* plutonium(III) oxysulfide (Pu2O2S) (space group P-3m1): ML-r2SCAN in-plane (ab) electron effective mass 5.0 m_0
* Rb2CaOs2O7 (space group I4/mmm): ML-r2SCAN in-plane (ab) electron effective mass 0.65 m_0
* ordered Cs0.5Li0.5SiAs (space group P3m1): ML-r²SCAN+rVV10 in-plane (ab) electron effective mass 0.30 m_0
* Ba2CeTa2N6 (space group I4/mmm): ML-r2SCAN in-plane (ab) electron effective mass 2.43 m_0
* KMgZn2(BO3)2Br (space group P-31c): ML-r2SCAN in-plane (ab) electron effective mass 0.44 m_0
* Ac2AsH2Br (space group P-3m1): ML-r2SCAN in-plane (ab) electron effective mass 0.39 m_0
* MnZrCl6 (space group P-31c): ML-r²SCAN+U+rVV10 in-plane (ab) electron effective mass 6.2 m_0
* CsRbSn2Sb2 (space group P3m1): ML-r²SCAN+rVV10 in-plane (ab) electron effective mass 0.150 m_0
* KCs2ScAs2 (space group I4/m): ML-r2SCAN in-plane (ab) electron effective mass 1.20 m_0
* ordered BeTe0.2S0.8 (space group I-4m2): ML-r²SCAN+rVV10 in-plane (ab) electron effective mass 0.35 m_0
* AlGeSe (space group R-3m): ML-r²SCAN+rVV10 in-plane (ab) electron effective mass 0.33 m_0
* Na3Ho2I9 (space group R-3c): ML-r²SCAN+rVV10 in-plane (ab) electron effective mass 2.77 m_0
* Cs2SrMg2V2I12 (space group R-3): ML-r²SCAN+U+rVV10 in-plane (ab) electron effective mass 5.1 m_0
* Nb4Au5As5 (space group I-4): ML-r2SCAN in-plane (ab) electron effective mass 0.78 m_0
* SbMgO4 (space group I4_1md): ML-r²SCAN+U in-plane (ab) electron effective mass 2.71 m_0
* NaErTe2 (space group R-3m): ML-r2SCAN in-plane (ab) electron effective mass 0.39 m_0